* Y$_{2}$Ti$_{2}$O$_{7}$(110) covered by Ti$_{2}$GaC(0001): ML-r2SCAN+rVV10 interface dipole 1.66 eV
* InGaSb$_{2}$(100) [zincblende (110)] covered by KLaO$_{2}$(10-14): ML-r2SCAN+rVV10 interface dipole -1.97 eV
* F-43m InSb(100) on R-3c Al2O3(0001): ML-r2SCAN+rVV10 interface dipole 0.08 eV
* P-4m2 Si3Ge(110) [diamond structure (100)] on Pm-3m CaZrO3(100): ML-r2SCAN+rVV10 interface dipole 2.17 eV
* Fm-3m Ir(100) on P63/mmc K3P(10-11), fit 3: ML-r2SCAN+rVV10 interface dipole 4.09 eV
* BaTe$_{3}$(001) covered by Mg$_{3}$Sb$_{2}$(0001), lattice match 2: ML-r2SCAN+rVV10 interface dipole -1.30 eV
* WSe$_{2}$(0001) covered by Co$_{2}$MnSi(211): ML-r2SCAN+rVV10 interface dipole 0.00 eV
* CsICl$_{2}$(01-12) covered by AgScO$_{2}$(01-12), lattice match 3: ML-r2SCAN+rVV10 interface dipole 0.07 eV
* C2/c Bi2Se3O10(110) on F-43m YNiBi(110): ML-r2SCAN+rVV10 interface dipole 0.81 eV
* LiZnN(110) covered by ZnF$_{2}$(110): ML-r2SCAN+rVV10 interface dipole 1.59 eV
* rhombohedral InSe(0001) covered by Cu$_{3}$Au(110): ML-r2SCAN+rVV10 interface dipole 0.16 eV
* NaH(100) covered by Bi$_{2}$O$_{2}$S(021): ML-r2SCAN+rVV10 interface dipole 0.57 eV
* P-31m BaSb2O6(11-20) on I-42m Zr3GeO8(101), fit 2: ML-r2SCAN+rVV10 interface dipole 0.77 eV
* Ag$_{2}$SeO$_{4}$(001) covered by NaF(100): ML-r2SCAN+rVV10 interface dipole -1.21 eV
* cubic ZrO$_{2}$(110) covered by NiSi$_{2}$(111): ML-r2SCAN+rVV10 interface dipole 2.17 eV
* Fm-3m Cu(100) on P-4m2 InGaSb2(001) [zincblende (100)]: ML-r2SCAN+rVV10 interface dipole 0.34 eV